crystal & symmetry & case & method & remark & result \\
\hline
Mg$_{3}$MoN$_{4}$ & Pmn2$_{1}$ & at 300 K & ML-r²SCAN & - & phonon thermal conductivity of the isotopically pure crystal 40 W/m·K \\
TiNbO$_{4}$ & C2/m & - & ML-r²SCAN+U & - & heat of formation -3.07 eV atom⁻¹ \\
Ti$_{32}$OsW$_{2}$N$_{39}$ & R3m & - & ML-r²SCAN & - & B$_{0}$ 288 GPa \\
amorphous Si46Cu37Y17 oxide & - & - & ML-r²SCAN+rVV10 & a learned potential made the glass & Young's modulus of elasticity 78 GPa \\
platinum silicide (100) [Pnma]/hafnium triselenide (001) [P2$_{1}$/m] interface & - & - & ML-r²SCAN+rVV10 with HSE06 band edges & this method failed a lab check & Schottky barrier Φ$_{n}$ 0.18 eV \\
a-S-Ge-Sb-Si (22 at.% Ge, 17 at.% Sb and 11 at.% Si, balance S) & - & - & an ML model of a learned potential & - & mass density (ρ) 3.32 g/cm³ \\
Si$_{0.4375}$Ge$_{0.5625}$/Ge$_{0.96875}$Sn$_{0.03125}$ heterostructure, coherently strained to (001)-oriented Si & - & - & ML-HSE06 with spin–orbit coupling & this method failed a lab check & valence band step from Ge$_{0.96875}$Sn$_{0.03125}$ to Si$_{0.4375}$Ge$_{0.5625}$ -0.55 eV \\
titanium nitride (100) [Fm$\bar{3}$m]/copper(100) [Fm$\bar{3}$m] interface & - & - & ML-r²SCAN+rVV10 & this method failed a lab check & work per unit area to separate the interface into two free surfaces 1.78 J/m2 \\
Ni$_{2}$Pd$_{2}$Cu & I4/mmm & - & ML-r²SCAN & - & shear modulus 68 GPa \\
Be$_{2}$Te$_{2}$As$_{3}$P & C2 & - & ML-r²SCAN & - & static dielectric constant κ 12.5 \\
crystalline WAlN2 on amorphous HfO2 & - & - & ML-r²SCAN & a learned potential made the glass; this method failed a lab check & effective work function 4.01 eV \\
zinc metatitanate & Cmme & - & ML-r²SCAN & - & heat of formation -2.59 eV atom⁻¹ \\
(10$\bar{1}$2)-oriented Ta$_{9}$Al$_{2}$InN$_{6}$ surface & P6$_{3}$/mmc & - & ML-r²SCAN & - & surface energy 2.10 J/m2 \\
(001)-oriented Ba$_{2}$Cd$_{2}$VF$_{12}$ surface & P$\bar{1}$ & - & ML-r²SCAN+U & - & surface energy 0.39 J/m2 \\
Pt$_{3}$Ge$_{2}$ & Pnma & - & ML-r²SCAN & - & shear modulus 52 GPa \\
Sc$_{3}$Rh$_{7}$As$_{4}$ & C2/m & - & ML-r²SCAN & - & heat of formation -0.93 eV atom⁻¹ \\
(01$\bar{1}$2)-oriented As$_{2}$Te$_{2}$Se surface & R$\bar{3}$m & from the bulk band edges & ML-r²SCAN+rVV10 & - & ionization energy 4.99 eV \\
amorphous Ge29Sb8Se61S2 & - & - & ML-r²SCAN+rVV10 & a learned potential made the glass & mass density (ρ) 4.35 g/cm³ \\
a-AlSiON (27.4 at.% Al, 13.5 at.% Si, 41.4 at.% O and 17.7 at.% N) & - & - & an ML model of a learned potential & - & mass density (ρ) 2.87 g/cm³ \\
ordered Hf$_{0.5}$Zr$_{1.5}$As & P4$_{3}$32 & - & ML-r²SCAN & - & estimated electronic band gap 0.00 eV \\
Fe5ZnAl2 & I4/mmm & neutral Fe vacancy, Fe-rich & ML-r²SCAN & - & energy of formation 0.95 eV \\
Sr3TeSeS & #164 & - & ML-r²SCAN+rVV10 & - & heat of formation -2.29 eV atom⁻¹ \\
(010)-oriented GeSe$_{3}$ surface & C222$_{1}$ & from the bulk band edges & ML-r²SCAN+rVV10 & - & ionization energy 5.69 eV \\
AgGaTeSe & Cc & - & ML-r²SCAN & - & B$_{0}$ 50.9 GPa \\